Estimates, from a fitted model

Hi all, just a reminder that the ML-estimated work function Φ of OH6NSnCl3 is 4.95 electron volts.